Surrogate-model predictions

ML-estimated r²SCAN+rVV10 gives TbAs (100) on a Ta5B6 (111) substrate a work of separation per unit area of 2.27 J/m2.
ML-estimated r²SCAN+rVV10 gives LaMg3 (100) on a LaSn3 (110) substrate a work of separation per unit area of 1.95 J/m2.
ML-estimated r²SCAN+rVV10 predicts that W5Si3 (110) on a Co2Si (001) substrate has a work of separation per unit area of 4.51 J/m2.
ML-estimated r²SCAN+rVV10 gives the Zr (0001)/CoO-terminated PtCoO2 (01−11) interface (remark: this method has passed no lab check, and failed one on pairs that react) an interface separation energy of 4.97 J/m2.
ML-estimated r²SCAN+rVV10 gives CoGe (001) on a NaCl (100) substrate (remark: this method failed a lab check: work of separation) a work of separation per unit area of 0.87 J/m2.
ML-estimated r²SCAN+rVV10 gives DyH2 (111) on a Nb5B6 (010) substrate a work of separation per unit area of 2.65 J/m2.
ML-estimated r²SCAN+rVV10 gives Ag (100) on a BiSe2 (100) substrate (remark: this method failed a lab check: work of separation) a work of separation per unit area of 1.18 J/m2.
ML-estimated r²SCAN+rVV10 predicts that ZnGa2Te4 (100) on a NaCl (100) substrate has a work of separation per unit area of 0.13 J/m2.
ML-estimated r²SCAN+rVV10 gives TiSi2 (010) (Fddd) on a Ca3BN3 (110) substrate (remark: this method failed a lab check: work of separation) a work of separation per unit area of 1.75 J/m2.
ML-estimated r²SCAN+rVV10 gives Ir (110) on a NbAs (001) substrate a work of separation per unit area of 5.57 J/m2.
ML-estimated r²SCAN+rVV10 predicts that WN (10-10) on a Sc2S3 (001) substrate (remark: this method failed a lab check: work of separation) has a work of separation per unit area of 0.64 J/m2.
ML-estimated r²SCAN+rVV10 gives Ag (110) on a monoclinic BiVO4 (11-1) substrate (remark: this method failed a lab check: work of separation) a work of separation per unit area of 0.79 J/m2.
ML-estimated r²SCAN+rVV10 gives P-6m2 NbN(10-12) on Cmcm BaZnOS(010) (remark: this method failed a lab check: work of separation) a work of separation per unit area of 1.34 J/m2.
ML-estimated r²SCAN+rVV10 gives Fm-3m ScB12(100) on Fm-3m ScAs(100) a work of separation per unit area of 1.81 J/m2.
ML-estimated r²SCAN+rVV10 predicts that Ag (100) on a B13C2 (0001) substrate has a work of separation per unit area of 2.17 J/m2.
ML-estimated r²SCAN+rVV10 predicts that P-3m1 Ni2In3(10-10) on I-42d AgInS2(110) (remark: this method failed a lab check: work of separation) has a work of separation per unit area of 1.48 J/m2.
ML-estimated r²SCAN+rVV10 gives CoSn2 (100) on a TbMg (110) substrate a work of separation per unit area of 1.96 J/m2.
ML-estimated r²SCAN+rVV10 gives Cr2AlC (0001) on a TiSi (001) substrate a work of separation per unit area of 4.26 J/m2.
ML-estimated r²SCAN+rVV10 gives P63/mmc Ru(0001) on Pnma BaCO3(100) (remark: this method failed a lab check: work of separation) a work of separation per unit area of 0.91 J/m2.
ML-estimated r²SCAN+rVV10 gives TaSi2 (0001) on a CaO (100) substrate (remark: this method failed a lab check: work of separation) a work of separation per unit area of 1.17 J/m2.
ML-estimated r²SCAN+rVV10 predicts that Fddd TiGe2(010) on P4/mbm Nb3B2(110) has a work of separation per unit area of 3.81 J/m2.
ML-estimated r²SCAN+rVV10 gives PbTi3O7 (101) on an ε-GaSe (0001) substrate a work of separation per unit area of 0.25 J/m2.
ML-estimated r²SCAN+rVV10 gives Zr5Ge3 (10-10) on a cubic La (100) substrate a work of separation per unit area of 2.42 J/m2.
ML-estimated r²SCAN+rVV10 predicts that the Mg (0001)/MoB (112) interface (remark: this method has passed no lab check, and failed one on pairs that react) has an interface separation energy of 2.44 J/m2.
ML-estimated r²SCAN+rVV10 gives YAlO3 (110) on an AlN (10-10) substrate a work of separation per unit area of 2.71 J/m2.
ML-estimated r²SCAN+rVV10 predicts that CuGaSe2 (101) on a Sr2NI (0001) substrate has a work of separation per unit area of 0.27 J/m2.
ML-estimated r²SCAN+rVV10 predicts that YPd3 (100) on a NbAs (001) substrate has a work of separation per unit area of 4.01 J/m2.
ML-estimated r²SCAN+rVV10 predicts that Fd-3m HfMo2(110) on Fm-3m LiI(110) (remark: this method failed a lab check: work of separation) has a work of separation per unit area of 1.01 J/m2.
ML-estimated r²SCAN+rVV10 gives ZnF2 (110) on a Sr4P2O (110) substrate a work of separation per unit area of 0.79 J/m2.
ML-estimated r²SCAN+rVV10 gives Cu3PSe4 (110) on a MgCN2 (01-12) substrate a work of separation per unit area of 0.28 J/m2.
ML-estimated r²SCAN+rVV10 gives P4/mmm MnPt(110) on Fm-3m Ir2P(110) a work of separation per unit area of 3.85 J/m2.
ML-estimated r²SCAN+rVV10 gives cubic ZnS (111)B on an In2Ge2O7 (010) substrate a work of separation per unit area of 1.51 J/m2.